# Properties predicted by machine learning for possibly hypothetical materials (not calculations)

When C8H12ClCu in P-1, No. 2 is calculated with ML-r2SCAN+rVV10, the atomisation energy per atom including spin-orbit effects is 4.45 eV per atom.
We ran ML-DFT (r2SCAN) on Fe6ScSi2 in P-62m and found that its atomisation energy per atom including spin-orbit effects is 4.84 eV per atom.
We ran ML-r2SCAN+rVV10 on Ta4OV9Al4 in C2/c and found that its atomisation energy per atom including spin-orbit effects is 5.58 eV per atom.
We ran ML-DFT (r2SCAN) on Nb2V2SnPt3 in P213 and found that its atomisation energy per atom including spin-orbit effects is 5.65 eV per atom.
When CH3Cl in Pnma is calculated with ML-r2SCAN+rVV10, the atomisation energy per atom including spin-orbit effects is 3.53 eV per atom.
When Pd5In in C2/m is calculated with ML-DFT (r2SCAN), the atomisation energy per atom including spin-orbit effects is 4.15 eV per atom.
When BaMgPd2Zn2 intermetallic in P-3m1, No. 164 is calculated with ML-DFT (r2SCAN), the atomisation energy per atom including spin-orbit effects is 3.02 eV per atom.
When Sr2Th3MnFe6 intermetallic in R-3m, No. 166 is calculated with ML-DFT (r2SCAN), the atomisation energy per atom including spin-orbit effects is 4.03 eV per atom.
We ran ML-DFT (r2SCAN) on LaMgRhSi2 in R-3m and found that its atomisation energy per atom including spin-orbit effects is 4.77 eV per atom.
When CeSi2Te6 in C2/c, No. 15 is calculated with ML-r2SCAN+rVV10, the atomisation energy per atom including spin-orbit effects is 3.49 eV per atom.
We ran ML-DFT (r2SCAN) on RhNiSn2 intermetallic in Pmc21, No. 26 and found that its atomisation energy per atom including spin-orbit effects is 4.30 eV per atom.
We ran ML-DFT (r2SCAN) on IrCrF7 (iridium chromium fluoride) in P21/c, No. 14 and found that its atomisation energy per atom including spin-orbit effects is 4.10 eV per atom.
We ran ML-r2SCAN+rVV10 on Ag2GeTe2Se in Cmc21 and found that its atomisation energy per atom including spin-orbit effects is 2.99 eV per atom.
When Ra2NpTiP4O16 in C2/c, No. 15 is calculated with ML-DFT (r2SCAN), the atomisation energy per atom including spin-orbit effects is 5.95 eV per atom.
When Sr2CaGa3Si3Rh9 in P6/mmm, No. 191 is calculated with ML-DFT (r2SCAN), the atomisation energy per atom including spin-orbit effects is 4.99 eV per atom.
When F3In2Al in Immm, No. 71 is calculated with ML-DFT (r2SCAN), the atomisation energy per atom including spin-orbit effects is 4.09 eV per atom.